{"formula": "Zn7Cu3RuAu3", "sg": "P-3m1", "xc": "ML-r2SCAN", "ρ(300 K) [uOhm cm]": 13.8}
{"formula": "BiLiNaSbSe4", "sg": "P2/m, no. 10", "xc": "ML-r²SCAN+rVV10", "hole mass [m_0]": 0.65}
{"formula": "Al4Ca2Ge5O18", "sg": "Cccm, no. 66", "xc": "ML-r2SCAN", "bulk modulus K [GPa]": 108}
{"formula": "Co6Fe9O28Zn2", "sg": "Cm, no. 8", "xc": "ML-r²SCAN+U", "bulk modulus K [GPa]": 172}